Compound, Symmetry, Functional, Bulk modulus B [GPa]
Pd3Au3K2, Fdd2, ML-r²SCAN, 69
Al3Mn4Zr2C3, C2/c, ML-r²SCAN, 135
SnAmBa2O6, C2/m, ML-r²SCAN, 132
La6Si2C, P21/c, ML-GGA-PBEsol, 42.7